- AgMg(110) on Si2N2O(010) (sinoite structure): ML-r2SCAN+rVV10 with HSE06 band edges electron barrier 3.7 eV
- LuTl3SnGe3O12F4 (C2): ML-r2SCAN, quasi-harmonic to first order mean linear thermal expansion at 300 K by r2SCAN 7 10⁻⁶/K
- Ni host with I solute at T = 800 K: ML-r²SCAN free energy of segregation to grain boundaries -1.3 eV
- Zn(OH)F (Pnma): ML-r²SCAN static dielectric constant 8
- Ni (Fm-3m), dilute-limit Pt incorporation: ML-r²SCAN heat of solution from its element -0.1 eV
- TaMn3Po4 (P-43m), (111) surface: ML-r2SCAN+rVV10 ionization potential 4.6 eV
- Mn₃N₂ (01-15) surface (R-3m): ML-r²SCAN work function 3.8 eV
- InSr₂SbO₆ (P-1): ML-HSE electronic permittivity 3.7
- Sc2SbSe (P4/mmm): ML-r²SCAN formation energy -1.4 eV/atom
- Pm-3n V₃Si(100) on a Cmc2₁ Al₄CO₄(010) substrate: ML-r2SCAN+rVV10 with HSE06 band edges (remark: this method failed a lab check) electron barrier 1.5 eV
- Ti2MgMo (Cmcm): ML-r²SCAN plasma frequency 2.9 eV
- RaCO3 (P21/m): ML-HSE electronic permittivity 2.7
- WSrO₄ (C2/m): ML-r2SCAN+U bulk modulus 51 GPa
- SnTe3 (P-3m1), (20-21) surface: ML-r2SCAN+rVV10 surface energy 0.3 J/m2
- In₃Se₄ (P-43m): ML-r²SCAN plasma frequency 3.2 eV
- Cd₂BaCl₆ (P-31m): ML-r²SCAN hole mass 5 m_e
- Cd₄Se₃S (Pmn2₁), phosphorus-on-sulfur substitution: ML-r2SCAN+rVV10 with HSE06 band edges (remark: further charges may be stable) transition level above valence band (0/-1) 0.6 eV
- interface of β-AlInₓGa₁₋ₓO₃ (x = 0.25) with β-AlₓIn₁₋ₓGaO₃ (x = 0.5) on β-Al₀.₅Ga₁.₅O₃(001): an ML model of a dielectric-dependent hybrid with spin–orbit coupling (remark: this method failed a lab check) hole barrier from the first layer into the second -0.4 eV
- amorphous Sb28Si7Se65: ML-r2SCAN+D3 (remark: a learned potential made the glass) formation energy -0.2 eV/atom
- Zn2PtSnO6 (P21/c), Pt on Sn's site: ML-r2SCAN with HSE06 band edges (remark: further charges may be stable) transition level above valence band (0/-1) 2.6 eV
- Ga₂Ac₄AsN₅ (P31c): ML-HSE estimated band gap 1.2 eV
- CrDyGeO₅ (C2/c): ML-r²SCAN electronic permittivity 4.3
- β-Al1.25Ga0.75O3/β-Ga2O3 on β-Al0.25Ga1.75O3(010): an ML model of a dielectric-dependent hybrid with spin–orbit coupling (remark: this method failed a lab check) hole barrier from the first layer into the second -0.1 eV
- Lu2Te4O11 (C2/c): ML-r²SCAN formation energy -2.0 eV/atom
- Be₈GeSi₂As₂Se₇ (Pmn2₁): ML-r2SCAN+rVV10 bulk modulus 83 GPa
- F-43m NiSe(110) with a Fm-3m Al(110) overlayer: ML-r2SCAN+rVV10 (remark: this method failed a lab check) work of separation 1.8 J/m²
- Sb₁₂GeO₂₀ (101) surface (I-4): ML-r²SCAN ionization potential 5.6 eV
- InCaHgCuSe₄ (312) surface (I-4): ML-r2SCAN+rVV10 surface energy 0.5 J/m2
- amorphous SiO2/HfO2 with an oxide layer of 75% W and 25% Y: ML-r²SCAN (remark: a learned potential made the glass; this method failed a lab check; the HfO2 is largely crystalline) threshold shift -0.22 V
- amorphous In₄₅Sn₂₈Se₂₇: ML-r2SCAN with HSE06's shift (remark: a learned potential made the glass; this method failed a lab check) estimated Tauc gap 0.3 eV
- NbBiSr₂O₆ (R-3): ML-HSEsol estimated band gap 3.1 eV
- Sn₃PdO₈ (010) surface (Immm), from the bulk band edges: ML-HSE ionization potential 8.8 eV